These calculated values have been blurred a little, so none is exact

approximate r²SCAN predicts that oxygen-vacancy-assisted migration of oxygen-site sulfur in monoclinic HfO2 [P2_1/c] (net charge 0) has a migration energy barrier Em parallel to the (1 0 0) plane of 3.21 eV.